# Estimates from a network trained on simulations

When a-Si0.62Mg0.17Ba0.11Al0.1O0.96N0.473 is calculated with ML-r²SCAN with HSE06's shift (remark: a learned potential made the glass; this method failed a lab check), the estimated Tauc bandgap E_g is 5.1 eV.
We ran an ML model of a dielectric-dependent hybrid + SOC on the Ba0.5Ca0.5Zr0.5Hf0.5O3/La0.5Y0.5Al0.25Sc0.75O3 interface, (001) orientation, at the in-plane lattice constant of KTaO3 (remark: this method failed a lab check) and found that its valence band discontinuity ΔE_v (positive if higher in Ba0.5Ca0.5Zr0.5Hf0.5O3) is -0.6 eV.